Estimated by a model fitted to DFT

| Formula | Functional | Remark | Result |
|---|---|---|---|
| Cmc21 BaMgF4(010) on I4/m Ba2CaWO6(101) | surrogate r²SCAN+rVV10 | - | work per unit area to separate the interface into two free surfaces 0.97 J m⁻² |
| CrB4 (101) deposited on Co2MnGa (110) | surrogate r²SCAN+rVV10 | - | work per unit area to separate the interface into two free surfaces 4.03 J m⁻² |
| P21/m Nb2Se3(10-1) on Pnnm CaCl2(010) | surrogate r²SCAN+rVV10 | this method failed a lab check: work of separation | work per unit area to separate the interface into two free surfaces 0.23 J m⁻² |
| Cmcm CrB(021) on Fd-3m LaMg2(110) | surrogate r²SCAN+rVV10 | - | work per unit area to separate the interface into two free surfaces 3.92 J m⁻² |
| Pd3Te2 (110) deposited on TeO2 (110) | surrogate r²SCAN+rVV10 | this method failed a lab check: work of separation | work per unit area to separate the interface into two free surfaces 0.75 J m⁻² |
| Fm-3m Ca(100) on C2/m CuAl(10-1) | surrogate r²SCAN+rVV10 | - | work per unit area to separate the interface into two free surfaces 2.2 J m⁻² |
| C2/m CuAl(11-2) on Pm-3n V3Sn(110) | surrogate r²SCAN+rVV10 | - | work per unit area to separate the interface into two free surfaces 4.44 J m⁻² |
| P42/mnm GeO2(110) on Cmme Pb2OClF(001) | surrogate r²SCAN+rVV10 | - | work per unit area to separate the interface into two free surfaces 0.96 J m⁻² |
| Cr (110) coating on B-terminated AlB2 (0001) | surrogate r²SCAN+rVV10 | this method has passed no lab check, and failed one on pairs that react | reversible work per unit area to separate the interface into two free surfaces 4.79 J m⁻² |
| bcc W (100) deposited on PtSe2 (0001) | surrogate r²SCAN+rVV10 | - | work per unit area to separate the interface into two free surfaces 2.56 J m⁻² |
| Fm-3m Ni(100) on Pbam Ru5Si3(100) | surrogate r²SCAN+rVV10 | - | work per unit area to separate the interface into two free surfaces 4.54 J m⁻² |
| Sr (10-11) deposited on ThNi2 (10-10) | surrogate r²SCAN+rVV10 | - | work per unit area to separate the interface into two free surfaces 2.44 J m⁻² |
| Pm-3m ZrRh3(110) on I-42d CaGeN2(110) | surrogate r²SCAN+rVV10 | this method failed a lab check: work of separation | work per unit area to separate the interface into two free surfaces 2.84 J m⁻² |
| Y3Ge5 (001) deposited on Cu3Au (110) | surrogate r²SCAN+rVV10 | - | work per unit area to separate the interface into two free surfaces 2.39 J m⁻² |
| Co2MnAl (100) deposited on Cu3VSe4 (100) | surrogate r²SCAN+rVV10 | this method failed a lab check: work of separation | work per unit area to separate the interface into two free surfaces 1.92 J m⁻² |
| RbAu (110) deposited on Nb2Se9 (001) | surrogate r²SCAN+rVV10 | - | work per unit area to separate the interface into two free surfaces 0.74 J m⁻² |
| Sr (10-10) deposited on YB4 (001) | surrogate r²SCAN+rVV10 | - | work per unit area to separate the interface into two free surfaces 3.48 J m⁻² |
| Ir (100) deposited on Ba2ZnO3 (001) | surrogate r²SCAN+rVV10 | this method failed a lab check: work of separation | work per unit area to separate the interface into two free surfaces 1.56 J m⁻² |
| P63/mmc Pm(0001) on P21/c Ba2TiO4(001) | surrogate r²SCAN+rVV10 | this method failed a lab check: work of separation | work per unit area to separate the interface into two free surfaces 1.12 J m⁻² |
| CoSi (100) deposited on FeNi3 (100) | surrogate r²SCAN+rVV10 | - | work per unit area to separate the interface into two free surfaces 4.03 J m⁻² |
| Y2C3 (100) deposited on Ti3AlN (100) | surrogate r²SCAN+rVV10 | - | work per unit area to separate the interface into two free surfaces 2.45 J m⁻² |
| I4/mcm Mo5Ge3(100) on Pm-3m Na3OCl(100) | surrogate r²SCAN+rVV10 | this method failed a lab check: work of separation | work per unit area to separate the interface into two free surfaces 1.79 J m⁻² |
| Pnma SrRuO3(010) on Pnma Ba3GeO(010) | surrogate r²SCAN+rVV10 | this method failed a lab check: work of separation | work per unit area to separate the interface into two free surfaces 2.34 J m⁻² |
| PdTe (10-10) deposited on Zr2InN (0001) | surrogate r²SCAN+rVV10 | - | work per unit area to separate the interface into two free surfaces 3.29 J m⁻² |
| Nb5Te4 (110) deposited on Ni2Si (100) | surrogate r²SCAN+rVV10 | - | work per unit area to separate the interface into two free surfaces 2.02 J m⁻² |
| Ti2AlC (0001) deposited on Pd7Se4 (110) | surrogate r²SCAN+rVV10 | - | work per unit area to separate the interface into two free surfaces 4.37 J m⁻² |
| Cr5B3 (101) deposited on MgAg (110) | surrogate r²SCAN+rVV10 | - | work per unit area to separate the interface into two free surfaces 2.92 J m⁻² |
| 1T'-MoTe2 (001) deposited on TbVO4 (100) | surrogate r²SCAN+rVV10 | this method failed a lab check: work of separation | work per unit area to separate the interface into two free surfaces 0.35 J m⁻² |
| Sn (100) deposited on Cu3TaSe4 (110) | surrogate r²SCAN+rVV10 | this method failed a lab check: work of separation | work per unit area to separate the interface into two free surfaces 0.67 J m⁻² |
| GdAlO3 (001) deposited on AgAlTe2 (110) | surrogate r²SCAN+rVV10 | - | work per unit area to separate the interface into two free surfaces 0.97 J m⁻² |
| Pm-3n Nb3Te(110) on R-3m B6P(10-11) | surrogate r²SCAN+rVV10 | this method failed a lab check: work of separation | work per unit area to separate the interface into two free surfaces 5.66 J m⁻² |
| SrTiO3 (110) deposited on ZrSe3 (001) | surrogate r²SCAN+rVV10 | - | work per unit area to separate the interface into two free surfaces 0.37 J m⁻² |